A (001) slab of monoclinic AgVO3 (silver metavanadate) (P21/c) (from the bulk band edges) was studied in ML-DFT-r2SCAN, where its ionization potential equals 6.8 eV. A (0001) slab of trigonal W2Si3O12 (P321) (from the bulk band edges) was studied in ML-DFT-HSE06, where its ionization potential equals 10.3 eV. A (111) slab of monoclinic VO2(OH)·H2O (Pc) (from the bulk band edges) was studied in ML-DFT-r2SCAN, where its ionization potential equals 7.7 eV. A (0001) slab of rhombohedral LuYCu2O4 (R-3m) (from the bulk band edges) was studied in ML-DFT-HSE06, where its ionization potential equals 5.2 eV. Within ML-DFT-HSE06, a (001) slab of tetragonal Hg2Mg2ZnTe5 (I-4m2) (from the bulk band edges) is found to have an ionization potential of 5.4 eV. A (102) slab of tetragonal K2Cu2TiTe4 (P42/mcm) (from the bulk band edges) was studied in ML-DFT-HSE06, where its ionization potential equals 4.5 eV. A (100) slab of monoclinic SrAl2As2 (P21/c) (from the bulk band edges) was studied in ML-DFT-HSE06, where its ionization potential equals 3.5 eV. Within ML-DFT-HSE06, a (100) slab of monoclinic Mn4Ge4Se3SO8 (C2/m) (from the bulk band edges) is found to have an ionization potential of 5.9 eV. Within ML-DFT-HSE06, the (103) surface of Sr2GeO5 (Pnma) (from the bulk band edges) is found to have an ionization potential of 6.5 eV. Within ML-DFT-HSE06, the (10-10) surface of La9Sc5Ga2O24 (P31c) (from the bulk band edges) is found to have an ionization potential of 5.9 eV. A (110) slab of orthorhombic SrZnGa2S5 (Pca21) (from the bulk band edges) was studied in ML-DFT-HSE06, where its ionization potential equals 6.9 eV. Within ML-DFT-HSE06, the (10-11) surface of Na3Nb3O6(BO3)2 (P-62m) (from the bulk band edges) is found to have an ionization potential of 7.4 eV. Within ML-DFT-HSE06, a (11-26) slab of trigonal BiNiAtO6 (P-31c) (from the bulk band edges) is found to have an ionization potential of 6.9 eV. A (131) slab of monoclinic Sr5RaO6 (C2/m) (from the bulk band edges) was studied in ML-DFT-r2SCAN, where its ionization potential equals 3.7 eV. A (11-26) slab of rhombohedral lithium titanium phosphate (from the bulk band edges) was studied in ML-DFT-r2SCAN, where its ionization potential equals 8.2 eV. Within ML-DFT-r2SCAN, a (101) slab of monoclinic CaMgAlPN4 (Pc) (from the bulk band edges) is found to have an ionization potential of 3.9 eV. The (201) surface of YAl4N5 (Cmmm) (from the bulk band edges) was studied in ML-DFT-r2SCAN, where its ionization potential equals 4.0 eV. A (010) slab of orthorhombic CsKAuBi (Ama2) (from the bulk band edges) was studied in ML-r²SCAN+rVV10, where its ionization potential equals 2.1 eV. Within ML-DFT-r2SCAN, a (112) slab of tetragonal LiAgF4 (I4/mcm) (from the bulk band edges) is found to have an ionization potential of 9.5 eV. A (10-14) slab of rhombohedral CsYO2 (R-3m) (from the bulk band edges) was studied in ML-DFT-HSE06, where its ionization potential equals 4.2 eV. Within ML-DFT-r2SCAN, a (001) slab of orthorhombic Fe2TeO6 (iron tellurate) (Cmce) (from the bulk band edges) is found to have an ionization potential of 6.9 eV. A (101) slab of chalcopyrite zinc silicon nitride (from the bulk band edges) was studied in ML-DFT-r2SCAN, where its ionization potential equals 6.2 eV. A (22-1) slab of triclinic K2CeScS4 (P-1) (from the bulk band edges) was studied in ML-DFT-r2SCAN, where its ionization potential equals 3.0 eV. A (111) slab of cubic TiCr2In2P2S11 (P23) (from the bulk band edges) was studied in ML-DFT-HSE06, where its ionization potential equals 6.6 eV. Within ML-DFT-HSE06, a (010) slab of orthorhombic FrSbF4 (Pbam) (from the bulk band edges) is found to have an ionization potential of 7.1 eV. Within ML-DFT-r2SCAN, a (010) slab of orthorhombic AuAlWO6 (Pbcm) (from the bulk band edges) is found to have an ionization potential of 7.5 eV. Within ML-DFT-HSE06, a (101) slab of tetragonal Bi2O2S (bismuth oxysulfide) (I4/mmm) (from the bulk band edges) is found to have an ionization potential of 4.8 eV. Within ML-DFT-r2SCAN, a (10-10) slab of hexagonal gadolinium trihydride (P-3c1) (from the bulk band edges) is found to have an ionization potential of 2.6 eV. A (001) slab of monoclinic LaNd3O6 (P21/m) (from the bulk band edges) was studied in ML-DFT-HSE06 (remark: 4f levels left out), where its ionization potential equals 5.8 eV. A (113) slab of triclinic Sr2La8Si5CO26 (P-1) (from the bulk band edges) was studied in ML-DFT-r2SCAN, where its ionization potential equals 6.3 eV. Within ML-DFT-HSE06, a (101) slab of triclinic Sc2MoO5 (P-1) (from the bulk band edges) is found to have an ionization potential of 5.1 eV. A (100) slab of orthorhombic Li3Ag5Bi3Au3S10 (Fdd2) (from the bulk band edges) was studied in ML-DFT-HSE06, where its ionization potential equals 5.7 eV.